Values estimated by a neural network for materials that may not exist (not first-principles results):

## monoclinic Ba2MgNiAg4F12 (space group C2, no. 5)
ML-r2SCAN+U+rVV10 results
rigidity modulus: 17.0 GPa

## rhombohedral LuScPdSi3C3Bi (space group R3, no. 146)
ML-r2SCAN meta-GGA results
bulk modulus B: 116 GPa

## monoclinic Tl3TiCl7 (space group Cm, no. 8)
ML-GW (G0W0 from r2SCAN) results
predicted energy band gap: 3.25 eV

## AlP/In0.125Al0.6875Ga0.1875P, coherently strained to (001)-oriented GaAs
ML-HSE06 + spin-orbit coupling results
remark: this method failed a lab check
hole barrier from AlP into In0.125Al0.6875Ga0.1875P: -0.15 eV

## monolayer HfS2 supported on TiSe2
ML-r2SCAN+rVV10 with HSE06 band edges results
remark: this method failed a lab check
E_c − E_F at the interface: 0.58 eV

## BaGa on amorphous HfO2 with 4.5 O/nm² between them
ML-r2SCAN meta-GGA results
remark: a learned potential made the glass; this method failed a lab check
gate electrode EWF: 3.42 eV

## Cs2GaPb (space group P42/m), (001) surface
ML-r2SCAN meta-GGA results
ionization potential: 1.73 eV

## triclinic Sc2Au2Cl7(010) slab (space group P-1, no. 2)
ML-r2SCAN+U results
surface energy σ: 0.10 J/m^2

## monolayer WSSe (S side down) supported on Al(110)
ML-r2SCAN+rVV10 with HSE06 band edges results
remark: this method failed a lab check
E_c − E_F at the interface: 0.31 eV

## LaSi/AlN(000-1) Schottky junction
ML-r2SCAN meta-GGA results
γ_int: 1.65 J/m^2

## hexagonal KSc3Se4(10-12) slab (space group P63/mmc, no. 194)
ML-r2SCAN meta-GGA results
E_vac − E_F: 2.89 eV

## a-In0.31W0.31Si0.23Al0.15O2.08
ML-r2SCAN meta-GGA results
remark: a learned potential made the glass
static relative permittivity ε_r: 9.1

## film of V3Sb(110) [Pm-3n] on K2Te(110) [Fm-3m]
ML-r2SCAN+rVV10 results
remark: this method failed a lab check
work of separation: 1.28 J/m^2

## tetragonal KNdBr4(111) slab (space group P4/mmm, no. 123)
ML-r2SCAN+rVV10 results
remark: 4f levels left out
ionization potential: 6.84 eV

## a-Ni27Ta46Te27
ML-r2SCAN meta-GGA results
remark: a learned potential made the glass; the modulus is about 15% above a fully relaxed glass's
Young's modulus: 78 GPa

## monoclinic RbNiTc2O8 (space group C2/m, no. 12), neutral V_O, O-rich growth conditions
ML-r2SCAN meta-GGA results
formation energy: 3.20 eV

## cubic Nd4CuTe3 (space group Pm-3m, no. 221)
ML-r2SCAN meta-GGA results
rigidity modulus: 26.4 GPa

## orthorhombic Ba2In3FeAu3(010) slab (space group Pbca, no. 61)
ML-r2SCAN meta-GGA results
E_vac − E_F: 3.29 eV

## orthorhombic BiY3Te2 (space group Immm, no. 71)
ML-r2SCAN+rVV10, quasi-harmonic to first order results
r2SCAN-calculated average linear thermal expansivity at T = 300 K: 12.3 ppm/K

## TiSrF6 (space group Cc)
ML-r2SCAN meta-GGA results
remark: without LO-TO splitting
top zone-centre optical mode: 661 cm^-1

## monoclinic La2SiNiGePRu2(010) slab (space group P21/m, no. 11)
ML-RPBE results
adsorption energy of OH calculated with the RPBE functional: -1.32 eV

## Sc2Mn2AlGaS8 (space group P4/nmm)
ML-r2SCAN meta-GGA results
predicted energy band gap: 0.38 eV

## rhombohedral Ca2NiTiO6 (space group R-3, no. 148)
ML-r2SCAN+U results
ΔE_f: -2.62 eV per atom

## monoclinic Ag7Eu4Bi6 (space group C2/m, no. 12)
ML-r2SCAN+rVV10 results
bulk modulus B: 55 GPa